# Neural-network predictions for materials that may not exist (not calculations)

* HfTi3O9 in Cc: ML-r2SCAN+U m_h 4.1 mₑ
* RbBa2PuO6 in Fm-3m: ML-r²SCAN m_h 3.3 mₑ
* C4H9Ac5La2O15 in Cc: ML-r2SCAN+rVV10 m_h 6.3 mₑ
* As2CsILi2O9 in Cc: ML-r²SCAN m_h 9.6 mₑ
* Cs2ZrO4(TeO3)2 in C2/c: ML-r²SCAN m_h 11.1 mₑ
* Mo2Nd2O7 in I41/a: ML-r2SCAN+U+rVV10 m_h 1.89 mₑ
* Ba3Ge3O15Te2 in Pm: ML-r²SCAN m_h 5.5 mₑ
* H2IN3 in P4/mbm: ML-r2SCAN+rVV10 m_h 1.39 mₑ
* Cd2Ag4SnPbCl16 in P3m1: ML-r2SCAN+U+rVV10 m_h 4.3 mₑ
* BiCuTe2 in P21/c: ML-r2SCAN+rVV10 m_h 0.60 mₑ
* In7K8Nb3O22 in R-3m: ML-r²SCAN m_h 3.6 mₑ
* Na9Ti8Pt3Rh9O37 in C2: ML-r²SCAN m_h 8.4 mₑ